Surrogate-model predictions

{"formula": "TbMg (110) [Pm-3m]/LaMg2 (110) [Fd-3m] interface", "xc": "ML-r²SCAN+rVV10", "work of separation [J m⁻²]": 1.5}
{"formula": "NaN3 (01-12) [R-3m]/BaTe (100) [Fm-3m] interface", "xc": "ML-r²SCAN+rVV10", "work of separation [J m⁻²]": 0.4}
{"formula": "Pnnm Ti2Se(100) on P63/mmc Zr2InN(10-10)", "xc": "ML-r²SCAN+rVV10", "work of separation [J m⁻²]": 2.5}
{"formula": "Fdd2 Y3Ge5(001) on F-43m ZnS(110)", "xc": "ML-r²SCAN+rVV10", "remark": "this method failed a lab check: work of separation", "work of separation [J m⁻²]": 0.8}
{"formula": "CaZnF4 (112) [I41/a]/Bi2Te3 (0001) [R-3m] interface", "xc": "ML-r²SCAN+rVV10", "work of separation [J m⁻²]": 0.3}
{"formula": "Pt (001)/TaN-terminated Ta2N (−12−11)", "xc": "ML-r²SCAN+rVV10", "remark": "this method has passed no lab check, and failed one on pairs that react", "work of separation [J m⁻²]": 5.4}
{"formula": "Cmcm Pd3Te2(110) on P63/mmc Ti2GaN(0001)", "xc": "ML-r²SCAN+rVV10", "work of separation [J m⁻²]": 4.1}
{"formula": "Fm-3m Cs2GeF6(111) on Pn-3m Cu2O(111)", "xc": "ML-r²SCAN+rVV10", "work of separation [J m⁻²]": 0.2}